1. aluminum containing dissolved magnesium at 450 kelvin: ML-DFT-r2SCAN ΔG_seg (bulk → GB) -0.3 eV
2. ruthenium containing dissolved zirconium at 500 kelvin: ML-DFT-r2SCAN ΔG_seg (bulk → GB) -0.7 eV
3. silver containing dissolved mercury at 900 kelvin: ML-DFT-r2SCAN ΔG_seg (bulk → GB) -0.1 eV
4. Zr in Ir at 650 K: ML-DFT-r2SCAN ΔG_seg (bulk → GB) -0.8 eV